Surrogate-model predictions

TiRu(100) [Pm-3m] on a ZrGe2(010) [Cmcm] substrate | ML-predicted r²SCAN+rVV10 | work of separation: 4.31 J m-2
Cmcm VB(010) on I4/mmm Ca4Bi2O(001) | ML-predicted r²SCAN+rVV10 (remark: this method failed a lab check: work of separation) | work of separation: 1.54 J m-2
CrB(111) [Cmcm] on a Ti3InN(100) [Pm-3m] substrate | ML-predicted r²SCAN+rVV10 | work of separation: 4 J m-2
Cu3Sn(100) [Pmmn] on a MoN(11-20) [P63mc] substrate | ML-predicted r²SCAN+rVV10 | work of separation: 2.79 J m-2
VIr3(100) [Pm-3m] on a TiRe(100) [Pm-3m] substrate | ML-predicted r²SCAN+rVV10 | work of separation: 6.05 J m-2
V(111) [Im-3m] on a Th(111) [Fm-3m] substrate | ML-predicted r²SCAN+rVV10 | work of separation: 3.24 J m-2
P63mc CdSe(11-20) on P-3m1 Nd2O3(01-11) | ML-predicted r²SCAN+rVV10 | work of separation: 0.55 J m-2
SnSe(100) [Pnma] on a Bi2Se3(0001) [R-3m] substrate | ML-predicted r²SCAN+rVV10 | work of separation: 0.29 J m-2
ScPd3(100) [Pm-3m] on a ScPO4(110) [I41/amd] substrate | ML-predicted r²SCAN+rVV10 (remark: this method failed a lab check: work of separation) | work of separation: 1.22 J m-2
Fm-3m PtIn2(111) on P6/mmm TaB2(0001) | ML-predicted r²SCAN+rVV10 | work of separation: 2.78 J m-2
Y2Si2O7(111)/Ba(110) interface | ML-predicted r²SCAN+rVV10 (remark: this method failed a lab check: a work of adhesion's change between two substrates) | work of separation: 0.94 J m-2
Imma NiFe2O4(100) [spinel (110)] on Fm-3m Rb2Se(110) | ML-predicted r²SCAN+rVV10 | work of separation: 1.15 J m-2
PtSb(10-10) [P63/mmc] on a LaAlO3(01-12) [R-3c] substrate | ML-predicted r²SCAN+rVV10 (remark: this method failed a lab check: work of separation) | work of separation: 1.02 J m-2
Bi(01-15) [R-3m] on a Ni3Sn4(20-1) [C2/m] substrate | ML-predicted r²SCAN+rVV10 | work of separation: 1.21 J m-2
TiAl3(112) [I4/mmm] on a Li(100) [Im-3m] substrate | ML-predicted r²SCAN+rVV10 | work of separation: 1.52 J m-2
Cr(111) [Im-3m] on a TiN(100) [Fm-3m] substrate | ML-predicted r²SCAN+rVV10 | work of separation: 2.71 J m-2